Estimates, from a fitted model

# ML-estimated high-frequency dielectric constant; ML-estimated fundamental gap [electronvolts]; ML-estimated characteristic Debye temperature [K]
CaZn(OCs)$_4$·Cs$_2$O: 3.5 3.10 166
RbCe3IBr9: 3.3 3.52 150
Na3InO3: 2.9 3.15 375
SeF4: 2.4 5.94 184
SrSc2O4: 4.0 5.49 582
Cu$_3$NbS$_{1.56}$Se$_{2.44}$: 6.2 2.20 261
Hf$_{0.2}$Zr$_{0.8}$O$_2$: 4.7 5.15 539
AgBiPbO$_4$: 6.0 1.81 208
BaSm$_2$O$_4$: 4.1 4.72 359
Zr$_{0.75}$Hf$_{0.25}$S$_2$: 7.5 1.69 258
NiGeO3: 3.9 3.77 607
K6HgTe4: 4.4 1.91 142
DyTiS$_3$: 9 0.57 322
Ag$_2$Sn$_9$C$_8$N$_{18}$: 5.1 2.64 252
LiNbSiO$_5$: 3.7 4.42 566
BaHf0.38Ti0.62O3: 4.9 3.22 479
K$_2$Ag$_3$B$_3$S$_7$: 4.4 2.90 199
scandium(III) selenide: 8 1.52 297
Ba$_2$Zn$_2$Fe$_{12}$O$_{22}$: 4.9 1.85 466
Sm$_2$InTaO$_7$: 4.4 4.23 431
C$_5$H$_9$O$_3$N$_{2.55}$Cl$_{0.45}$: 2.5 5.42 343
CGe: 7.3 2.58 741
Mg$_2$Ga$_4$SnS$_{10}$: 5.1 2.97 297
HfCl3: 5.9 1.61 163
Co1.33Mn1.67O4: 6.1 1.52 505
TlRhO$_3$: 10 1.01 326
BaCoSnF$_6$: 2.6 3.65 277
BaSc$_6$Te$_{10}$: 11 0.58 224
La3CdGaS7: 5.8 2.88 272
CaFeF$_4$: 2.1 4.95 425
SrSi$_4$Pd$_3$O$_{12}$: 3.4 2.28 420